Estimates, from a fitted model

For each compound: ML-estimated band gap [eV]; ML-estimated shear modulus G [GPa]; ML-estimated volume modulus [gigapascals]; ML-estimated highest phonon frequency [wavenumbers]; ML-estimated thermal conductivity [W/(m K)]
PbSb₀.₈₅Bi₀.₁₅O₂Br: 2.57 20.5 44 569 0.66
NbBS₄: 2.01 23.6 37 782 4.7
Mn₂ZnGe₄Te₈S: 0.92 17.8 37 280 1.0
LiPHgS4 (I-4): 2.96 15.2 33 551 1.1
LaNb(GeO3)2: 2.97 38.6 80 808 2.0
P0.999Ge0.001: 0.37 21.5 27 471 29
Sb₀.₃₅Bi₀.₆₅SeI: 1.36 11.2 23 202 0.60
Ag₃Fe₂S₄: 0.88 17.7 56 348 1.3